formula & method & remark & electron barrier height [eV] \\
\hline
PdAs2/AlGaN2(000-1) interface & ML-r²SCAN with HSE06 band edges & this method failed a lab check & 2.9 \\
Nb3Sn/GaN(000-1) interface & ML-r²SCAN with HSE06 band edges & this method failed a lab check & 0.8 \\
EuSi2 on AlN(10-10) & ML-r²SCAN with HSE06 band edges & this method failed a lab check & 2.3 \\
Nb6C5/ZnS(110) interface & ML-r²SCAN with HSE06 band edges & this method failed a lab check & 1.2 \\
FeB4 on GaP(001) & ML-r²SCAN with HSE06 band edges & this method failed a lab check & 1.2 \\
HfIr3/Si(110) interface & ML-r²SCAN with HSE06 band edges & this method failed a lab check & 0.6 \\
W/ZnO(000-1) interface & ML-r²SCAN with HSE06 band edges & this method failed a lab check & 0.2 \\
NbB2 on ZnO(10-10) & ML-r²SCAN with HSE06 band edges & this method failed a lab check & -0.1 \\
EuSi2/ZnTe(110) interface & ML-r²SCAN with HSE06 band edges & this method failed a lab check & 1.0 \\
WNi4/GaAs(001) interface & ML-r²SCAN with HSE06 band edges & this method failed a lab check & 0.7 \\
Rh2P/β-Ga2O3(100) interface & ML-r²SCAN with HSE06 band edges & this method failed a lab check & 0.8 \\
PtGe2/GaN(0001) interface & ML-r²SCAN with HSE06 band edges & this method failed a lab check & 1.2 \\